Read every value below as a machine-learned estimate of what the stated method would give, not as a calculation or measurement. Some random noise has been added.

For the aluminum-tantalum pair (Al$_\text{i}$–Ta$_\text{i}$) in Si-I, the pairing energy (neutral pair from neutral constituents, positive = bound) at the ML-HSE06 hybrid DFT level of theory is about 0.5 eV.
Estimated bulk-to-interface segregation energy for an interface between amorphous Zr0.7La0.3O1.85 and Si(100) containing interstitial vanadium (remark: an idealized interface; a learned potential made the glass) (ML-r2SCAN meta-GGA): 0.27 eV.
With the ML-HSE06 hybrid DFT functional, the incremental binding energy (separate cluster and interstitial minus the combined complex, all neutral) for the defect in diamond cubic Si (Fd-3m) made by adding an extra Zn atom between lattice sites to a vacancy with three Ge on neighbouring lattice sites works out to 4.9 eV.
For a system consisting of an extra O atom between lattice sites placed at the Yb-on-Si(110) interface (remark: an idealized interface), the ML-r2SCAN meta-GGA interface segregation energy (referenced to the dopant inside the semiconductor, negative if the best interface site attracts it) is -2.1 eV.
Within ML-r2SCAN meta-GGA, the interfacial dopant segregation energy for Be occupying one Ge site sitting between the VNi2 (relaxed from COD 1523674) film and the Ge(100) surface (remark: an idealized interface) comes to -1.0 eV.
For the Ta(110)/rhombohedral trifluoride-type AlF3(10-10) interface after the addition of 8.3 atoms/nm² of S (remark: not checked against measurements), the work of separation after relaxation at the ML-r2SCAN meta-GGA level of theory is 0.1 J m⁻².
Density functional theory with ML-r2SCAN meta-GGA puts the best-site segregation energy for PtGe (MnP type) on Si(111) with Na at an interstitial site at the interface (remark: an idealized interface) at -1.4 eV.
Estimated binding energy E_b (positive means attraction) for neutral pair from neutral constituents for the (Zn_Ge + Ba_Ge) complex in diamond-cubic Ge (ML-HSE06 hybrid DFT): 1.3 eV.
Q: What is the ML-HSE06 hybrid DFT binding energy (positive if they attract) (between neutral defects) for Te on O's site next to interstitial F in MgO (Fm-3m)? A: 0.76 eV.
Note on an extra Cr atom between lattice sites added to a cluster of three As substituted next to a vacancy in diamond cubic Si (Fd-3m) (remark: all defects neutral): interstitial trapping energy with ML-HSE06 hybrid DFT is 1.97 eV.
Using ML-HSE06 hybrid DFT, we find that the pair binding energy (neutral pair from neutral constituents, positive = bound) for F at an interstitial site neighboring Na at an interstitial site (F_{i}–Na_{i}) in zinc-blende BN is 5.1 eV.
At the ML-r2SCAN meta-GGA level, the separation energy per unit area (after relaxation, impurity kept on the side that minimizes the energy) for the Au(001)/rock salt-type VN(110) junction incorporating 2.8 atoms of N per square nanometre (remark: not checked against measurements) is 0.93 J m⁻².
The ML-r²SCAN+rVV10 value of the relaxed separation work (lower of the values for leaving the impurity on the film or on the substrate) for AgMg(110) in contact with TiSi-terminated Mn5Si3-type Ti5Si3(10-11) across an interface containing N at an areal density of 9.0 nm^-2 (remark: this method has passed no lab check, and failed one on pairs that react) is 1.37 J m⁻².
In the ML-HSE06 hybrid DFT description of the As_{O}-C_{O} complex in zircon-type ZrSiO4, the complex binding energy (neutral defects, positive = bound) is 1.9 eV.
The entry for a pair made of a nickel interstitial and substitutional sulfur in diamond cubic Si (No. 227) records the ML-HSE06 hybrid DFT association energy (> 0 is attractive) for neutral defects as 0.84 eV.
The predicted dopant segregation energy (best interface site relative to the semiconductor interior, negative if the interface is preferred) for the Te-on-Ge substitution located at the Ge(100)/MgGa2 boundary (remark: an idealized interface), using ML-r2SCAN meta-GGA, is -1.51 eV.
Evaluating the binding energy of the complex (> 0 is attractive) for neutral defects for the complex formed by a H dopant on an O site and a Mn interstitial defect in o-hafnium dioxide (Pca2_1) with ML-HSE06 hybrid DFT gives about 3.1 eV.
